Approximate values from a learned model for known or invented materials (not first-principles results).

FeLaGe (P-6m2, no. 187), (0001) slab | ML-r²SCAN | work function Φ 2.14 eV
RhH2 (Fm-3m), (331) surface | ML-r²SCAN | work function Φ 4.96 eV
Pd8In (Amm2, no. 38), (111) slab | ML-r²SCAN | work function Φ 4.91 eV
RuIn (Pm-3m), (210) surface | ML-r²SCAN | work function Φ 4.35 eV
Hf2RuGa3 (P63/mmc), (10-12) surface | ML-r²SCAN | work function Φ 4.02 eV
ordered Li0.5Cs0.5ZrS2 (C2/m, no. 12), (110) slab | ML-r²SCAN | work function Φ 2.32 eV
Ta3AlGeIn (P21/c), (20-1) surface | ML-r²SCAN | work function Φ 4.37 eV
Ni2PtLa2 (I-42d, no. 122), (100) slab | ML-r2SCAN+rVV10 | work function Φ 2.89 eV